Machine-learning estimates.

With ML-DFT-r2SCAN, we obtain for trigonal C6O (space group #163) an isochoric specific heat at 298 K of 0.809 J/(g K).

With ML-r²SCAN+rVV10, we obtain for GeTi2Se6 (space group R3) an isochoric specific heat at 298 K of 0.327 J/(g K).

With ML-r²SCAN+rVV10, we obtain for orthorhombic K4PbAs2S8 (space group #72) an isochoric specific heat at 298 K of 0.452 J/(g K).

Calculations on tetragonal C8H4CuN4NiS4 (space group #131) with ML-r²SCAN+rVV10 yield an isochoric specific heat at 298 K of 0.720 J/(g K).

With ML-r²SCAN+rVV10, we obtain for orthorhombic Cs6Hf3Ge2BrCl21 (space group #26) an isochoric specific heat at 298 K of 0.338 J/(g K).

Calculations on rhombohedral Li3BiTe3 (space group #148) with ML-r²SCAN+rVV10 yield an isochoric specific heat at 298 K of 0.264 J/(g K).

Calculations on Bi23CuAl8O48 (space group P1) with ML-DFT-r2SCAN yield an isochoric specific heat at 298 K of 0.276 J/(g K).

Calculations on Ca3Mn2CS2O5 (space group Fmm2) with ML-r²SCAN+U yield an isochoric specific heat at 298 K of 0.665 J/(g K).